These calculated values have been blurred a little, so none is exact

compound & case & theory & remark & (-2/0) CTL above the VBM [eV] \\
\hline
m-hafnium oxide & (Sn_Hf–S_O) defect complex & approximate HSE06 hybrid DFT & a level of S_O–Sn_Hf may be missing & 4.49 \\